formula	symmetry	case	theory	remark	result
Zr₃In/4H-SiC(0001)	-	-	ML-r²SCAN with HSE06 band edges	this method failed a lab check	Schottky barrier Φn 1.0 eV
amorphous Si₀.₉₃Al₀.₀₇O₁.₇₆₆N₀.₁₃₃	-	-	ML-HSE06 hybrid DFT	a learned potential made the glass	estimated Eg (with band tails) 5.5 eV
hexagonal ZnBi	P6₃/mmc, hexagonal	(101̄0) surface	ML-r²SCAN+rVV10	-	workfunction 4.2 eV
tetragonal V₅Mg₃	I4/mcm, tetragonal	-	ML-r2SCAN meta-GGA	-	electron-phonon resistivity at 300 K 93 μΩ·cm
orthorhombic Rb₂NaLiO₂	Ibam, orthorhombic	-	ML-r2SCAN meta-GGA	-	high-frequency dielectric constant ε∞ (r2SCAN) 3.1
monoclinic SrZrSc₆O₁₂	Pm, monoclinic	(110) surface	ML-r2SCAN meta-GGA	-	OH adsorption energy using the regularized-restored SCAN (r²SCAN) functional 0.7 eV
orthorhombic ReI₄N₂H₁₆Cl₆	Immm, orthorhombic	-	ML-r²SCAN+rVV10	-	average electron effective mass 6 mₑ
niobium pentoxide (100) (C2/c)/CdZnTe₂(100) (P4̄m2) [zincblende (110)] junction, lattice match 2	-	-	ML-r²SCAN+rVV10	this method failed a lab check	work of separation 0.3 J m⁻²
ZrGe on SiGe(110)	-	-	ML-r²SCAN with HSE06 band edges	this method failed a lab check	Schottky barrier Φn 0.6 eV
Ga4BN5	P-4m2	-	ML-r2SCAN meta-GGA	without LO-TO splitting	highest Γ-point phonon frequency 865 cm⁻¹
hexagonal Sc₃CuNi₉AgAu₄	P6̄m2, hexagonal	-	ML-r2SCAN meta-GGA	-	shear elastic modulus 58 GPa
monoclinic Rb₆BeO₄	C2/c, monoclinic	-	ML-r²SCAN, quasi-harmonic to first order	-	r²SCAN orientation-averaged coefficient of linear thermal expansion at 300 K 25 ppm/°C
cubic Ca₆TiSe₈	Fm3̄m, cubic	-	ML-r²SCAN+rVV10	-	average electron effective mass 2.2 mₑ
monoclinic In(OH)Cl₂	C2/c, monoclinic	-	ML-r²SCAN+U	-	E_f -1.4 eV per atom
trigonal CaSb₂O₆	P3̄1m, trigonal	As-on-Sb substitution, in the growth that favours it most	ML-r²SCAN with HSE06 band edges	further charges may be stable	formation energy with the Fermi level at midgap 0.3 eV
amorphous Si63Co21Zr16	-	-	ML-r2SCAN meta-GGA	a learned potential made the glass; the modulus is about 15% above a fully relaxed glass's	modulus of elasticity 150 GPa
monoclinic Mg₈Rh₂Pd	C2/m, monoclinic	-	ML-r2SCAN meta-GGA	-	estimated bandgap energy 0.0 eV
monoclinic K₂CeO₃	C2/m, monoclinic	-	ML-r2SCAN meta-GGA	-	high-frequency dielectric constant ε∞ 3.6
lead(110) (Fm3̄m)/gallium arsenide (110) (F4̄3m) junction	-	-	ML-r²SCAN+rVV10	this method failed a lab check	work of separation 0.7 J m⁻²
junction between In₀.₉₃₇₅Ga₀.₀₆₂₅As and In₀.₈₁₂₅Al₀.₁₈₇₅As₀.₁₂₅P₀.₅₆₂₅Sb₀.₃₁₂₅, strained to GaSb (001)	-	-	ML-HSE06 with spin–orbit coupling	this method failed a lab check	valence band discontinuity ΔEv (positive if higher in the first layer) -0.1 eV
single-layer molybdenum diselenide contacted by rhodium ditelluride	-	-	ML-r²SCAN+rVV10 with HSE06 band edges	this method failed a lab check	Schottky barrier Φn 1.0 eV
monoclinic LiP	P2₁/c, monoclinic	(001) surface	ML-r2SCAN meta-GGA	-	ionization potential 3.6 eV
monoclinic Ni₃CuGe₄	Pm, monoclinic	-	ML-r2SCAN meta-GGA	-	shear elastic modulus 62 GPa
amorphous Sb38In10Te52	-	-	ML-r²SCAN+rVV10	a learned potential made the glass	energy of formation ΔEf 0.0 eV per atom
YAu/zinc sulfide (110)	-	-	ML-r2SCAN meta-GGA	-	interfacial energy -1.3 J m⁻²
single-layer zirconium trisulfide contacted by copper(110)	-	-	ML-r²SCAN+rVV10	-	unrelaxed work of adhesion 2.0 J m⁻²
junction between β-AlGaO₃ and β-In₀.₂₅Ga₁.₇₅O₃, strained to β-In₂O₃ (2̄01)	-	-	an ML model of a dielectric-dependent hybrid with spin–orbit coupling	this method failed a lab check	conduction band discontinuity ΔEc (positive if higher in the second layer) -0.7 eV
orthorhombic TlPo₆Te₄	Pbcm, orthorhombic	-	ML-r2SCAN meta-GGA	-	estimated bandgap energy 0.0 eV
triclinic Se₇O₆F₃₀	P1̄, triclinic	(100) surface	ML-r²SCAN+rVV10	-	ionization potential 9.9 eV
triclinic Pb₄Sb₂O₉	P1, triclinic	-	ML-r²SCANh	without LO-TO splitting	highest Γ-point phonon frequency 728 cm⁻¹
Mg6SiGeTe2	P2/c	-	an ML model of an optimally tuned hybrid with spin-orbit coupling	-	estimated bandgap energy 1.4 eV
monoclinic SrSnGeO₅	C2/c, monoclinic	-	ML-r2SCAN meta-GGA	-	average electron effective mass 0.3 mₑ